Ca<sub>3</sub>Sb<sub>2</sub> [I-42d]
functional: ML-r2SCAN+rVV10
atomisation energy per atom: 3.63 eV atom⁻¹

Cs<sub>7</sub>Mg<sub>4</sub>Ge<sub>6</sub>O<sub>20</sub> [I4/mmm]
functional: ML-r2SCAN+rVV10
atomisation energy per atom: 4.64 eV atom⁻¹

LaZrCu<sub>2</sub> [P4/mmm]
functional: ML-DFT-r2SCAN
atomisation energy per atom: 4.46 eV atom⁻¹

GaMn2O4 [Imma]
functional: ML-DFT-r2SCAN
atomisation energy per atom: 5.03 eV atom⁻¹

Ba<sub>8</sub>CoIn<sub>3</sub> [P6<sub>3</sub>mc]
functional: ML-DFT-r2SCAN
atomisation energy per atom: 2.57 eV atom⁻¹

Na<sub>2</sub>LiLuCl<sub>6</sub> [Fm-3m]
functional: ML-r2SCAN+rVV10
atomisation energy per atom: 3.93 eV atom⁻¹

Rb2Pb3PtO6 [R-3m]
functional: ML-DFT-r2SCAN
atomisation energy per atom: 3.85 eV atom⁻¹

Ba<sub>5</sub>LaS<sub>6</sub> [C2/m]
functional: ML-r2SCAN+rVV10
atomisation energy per atom: 5.27 eV atom⁻¹

LaZnCuGaSn [P4/nmm]
functional: ML-DFT-r2SCAN
atomisation energy per atom: 3.58 eV atom⁻¹

GdAl(BO<sub>3</sub>)<sub>2</sub> [C2/c]
functional: ML-r2SCAN+rVV10
atomisation energy per atom: 6.97 eV atom⁻¹

SrZnMnTe<sub>3</sub> [P2<sub>1</sub>/m]
functional: ML-r2SCAN+rVV10
atomisation energy per atom: 3.37 eV atom⁻¹

CsCdThPSe2 [Cmcm]
functional: ML-r2SCAN+rVV10
atomisation energy per atom: 4.30 eV atom⁻¹